Properties predicted by machine learning for materials that may not exist.

## SrWO4 in I41/a
ML-r2SCAN results
effective mass (holes): 4.0 mₑ

## CoO28Sc8Sr9V3 in P-3m1, #164
ML-r2SCAN+U results
effective mass (holes): 7.9 mₑ

## O4Rb2Se in Pnma, #62
ML-r2SCAN results
effective mass (holes): 10.4 mₑ

## FeMo8O33Sm7 in P4, #75
ML-r2SCAN+U results
effective mass (holes): 11.6 mₑ

## SrMo2O4(AsO4)2 in P21/c
ML-r2SCAN results
effective mass (holes): 8.4 mₑ

## F7GaNa2Zn in Imma, #74
ML-r2SCAN+U results
effective mass (holes): 2.28 mₑ

## Rb2CsVI6 in C2/m
ML-r2SCAN+U+rVV10 results
effective mass (holes): 3.3 mₑ

## KBa2Zn2CrF15 in P-1
ML-r2SCAN+U results
effective mass (holes): 6.6 mₑ

## TcBTeO8 in C2221
ML-r2SCAN results
effective mass (holes): 6.1 mₑ

## KNO2 in P21/c, #14
ML-r2SCAN results
effective mass (holes): 9.4 mₑ

## C11H14ClNO in P-1, #2
ML-r2SCAN+rVV10 results
effective mass (holes): 9.5 mₑ

## C20H15WO in P-1, #2
ML-r2SCAN+rVV10 results
effective mass (holes): 12.2 mₑ